{"compound": "KTa0.25Sb0.75O3/KTa0.75Sb0.25O3 on YInO3(001)", "method": "an ML model of a dielectric-dependent hybrid + SOC", "remark": "this method failed a lab check", "conduction band discontinuity ΔEc (positive if higher in the second layer) [eV]": 1.3}
{"compound": "Ba0.5Pb0.5Hf0.25Ti0.75O3/SrZr0.25Ti0.75O3 grown on BiSc0.75In0.25O3(001)", "method": "an ML model of a dielectric-dependent hybrid + SOC", "remark": "this method failed a lab check", "conduction band discontinuity ΔEc (positive if higher in the second layer) [eV]": 0.2}
{"compound": "K0.5Na0.5TaO3/Sr0.5Ca0.5GeO3 on Sr0.5Pb0.5SnO3(001)", "method": "an ML model of a dielectric-dependent hybrid + SOC", "remark": "this method failed a lab check", "conduction band discontinuity ΔEc (positive if higher in the second layer) [eV]": -1.2}
{"compound": "β-(In0.125Ga0.875)2O3/β-Al1.25In0.5Ga0.25O3 grown on β-Al2O3(001)", "method": "an ML model of a dielectric-dependent hybrid + SOC", "remark": "this method failed a lab check", "conduction band discontinuity ΔEc (positive if higher in the second layer) [eV]": 0.6}
{"compound": "K0.5Ag0.5TaO3/SrHfO3 on SrTiO3(001)", "method": "an ML model of a dielectric-dependent hybrid + SOC", "remark": "this method failed a lab check", "conduction band discontinuity ΔEc (positive if higher in the second layer) [eV]": 2.3}
{"compound": "SrSn0.75Ge0.25O3/CaSnO3 grown on NaNb0.75Sb0.25O3(001)", "method": "an ML model of a dielectric-dependent hybrid + SOC", "remark": "this method failed a lab check", "conduction band discontinuity ΔEc (positive if higher in the second layer) [eV]": 0.7}
{"compound": "KTa0.75Nb0.25O3/Y0.5Bi0.5Al0.25Lu0.75O3 on NaNb0.75Sb0.25O3(001)", "method": "an ML model of a dielectric-dependent hybrid + SOC", "remark": "this method failed a lab check", "conduction band discontinuity ΔEc (positive if higher in the second layer) [eV]": 1.8}
{"compound": "Y0.5Bi0.5InO3/AgTa0.5Nb0.5O3 on SrTiO3(001)", "method": "an ML model of a dielectric-dependent hybrid + SOC", "remark": "this method failed a lab check", "conduction band discontinuity ΔEc (positive if higher in the second layer) [eV]": -1.7}
{"compound": "KTa0.75Sb0.25O3/PbTiO3 grown on SrHfO3(001)", "method": "an ML model of a dielectric-dependent hybrid + SOC", "remark": "this method failed a lab check", "conduction band discontinuity ΔEc (positive if higher in the second layer) [eV]": -0.3}
{"compound": "PbTiO3/K0.5Na0.5SbO3 on La0.5Y0.5ScO3(001)", "method": "an ML model of a dielectric-dependent hybrid + SOC", "remark": "this method failed a lab check", "conduction band discontinuity ΔEc (positive if higher in the second layer) [eV]": -1.9}
{"compound": "Ca0.5Pb0.5Hf0.25Sn0.75O3/LaAl0.5Sc0.5O3 on SrSnO3(001)", "method": "an ML model of a dielectric-dependent hybrid + SOC", "remark": "this method failed a lab check", "conduction band discontinuity ΔEc (positive if higher in the second layer) [eV]": 1.3}
{"compound": "PbSnO3/K0.5Ag0.5NbO3 grown on K0.5Ag0.5TaO3(001)", "method": "an ML model of a dielectric-dependent hybrid + SOC", "remark": "this method failed a lab check", "conduction band discontinuity ΔEc (positive if higher in the second layer) [eV]": -0.6}